formula & space group & system & method & remark & result \\
\hline
Sc3CN2 & C2/c & - & ML-DFT-r2SCAN & - & bulk resistivity at room temperature 25.7 μΩ cm \\
Sr4TiTa3O12 & P4/mmm, No. 123 & (103) surface & ML-DFT-r2SCAN & - & surface energy γ 1.35 J m-2 \\
C5H8NO3PS & P21/c, No. 14 & O diffusing interstitially, path: the easiest & ML-HSE06 on a learned potential's paths & - & activation energy for migration 0.71 eV \\
α-Ga2O3(11-20) contacted by W & - & - & ML-DFT-r2SCAN & - & interface energy -0.22 J m-2 \\
In3HO6 & P-1, No. 2 & (2-11) surface & ML-r²SCAN+U & - & surface energy γ 0.81 J m-2 \\
Cd2TiO4 & P4322, No. 95 & - & ML-DFT-r2SCAN & - & conduction-band effective mass 0.51 m_0 \\
Al7In2Ni21BC7 & P3m1 & Al and Ni on each other's sites, charge: 0 & ML-DFT-r2SCAN & - & ΔE for site exchange of a nearby atom pair 1.31 eV \\
Be3Ho4O9 & R32, No. 155 & (0001) surface, from the bulk band edges & ML-DFT-HSE06 & 4f levels left out & valence band maximum below the vacuum level 6.13 eV \\